Values estimated by a neural network for possibly hypothetical materials (not calculations).

We ran ML-r²SCAN on Ir2SiTi (No. 62) and found that its bulk modulus is 250 GPa.